Predictions of a model fitted to DFT for real and hypothetical materials (not calculations)

ML-r2SCAN with HSE06's shift run on amorphous Hf55Y45 oxynitride with 35% N (remark: a learned potential made the glass; this method failed a lab check) finished: estimated Tauc gap = 3.52 eV